Calculated results with some random noise added

{"formula": "baddeleyite-type hafnium dioxide", "case": "complex formed by a substitutional Zr impurity at the Hf site and a substitutional F impurity at the O site (ZrHf–FO)", "xc": "approximate HSE06", "transition level ε(1+/0) measured from the VBM [eV]": 5.16}
{"formula": "monoclinic zirconium oxide", "sg": "P2_1/c", "case": "complex formed by a substitutional Ta impurity at the Zr site and a substitutional C impurity at the O site (TaZr–CO)", "xc": "approximate HSE06", "transition level ε(5+/1-) measured from the VBM [eV]": 2.18}
{"formula": "4H-carborundum", "case": "complex formed by a C interstitial and a Si-on-C antisite (C_i–Si_C)", "xc": "approximate HSE06", "remark": "at or just beyond a band edge in HSE06", "transition level ε(0/2-) measured from the VBM [eV]": 3.08}
{"formula": "gallium(III) nitride", "case": "complex formed by a missing N atom and a substitutional In impurity at the Ga site (VN–InGa)", "xc": "approximate HSE06", "remark": "at or just beyond a band edge in HSE06", "transition level ε(0/1-) measured from the VBM [eV]": 3.4}